Surrogate-model predictions for known or invented materials

Q: What does ML-r2SCAN+U give for Sr2GdBi3O8 (P4/mmm) (at T = 300 K)?
A: The cutoff frequency for 50% of the phonon heat transport is 47.3 cm^-1.